Surrogate-model predictions for real and hypothetical materials (not calculations):

[ML-r²SCAN] Pt3In in I4/mmm, neutral Pt vacancy, Pt-rich: defect formation energy = 0.75 eV
[ML-r2SCAN+rVV10] Bi2Sn3GaV12Ca3Te2 in No. 71, neutral vacancy on the Bi sublattice, Bi-rich: defect formation energy = 3.06 eV